Surrogate-model predictions

Task: estimate the estimated r²SCAN+rVV10 result for P-3m1 ZrS2(0001) on Fd-3m C(110).
Answer: work of separation 0.32 J m⁻²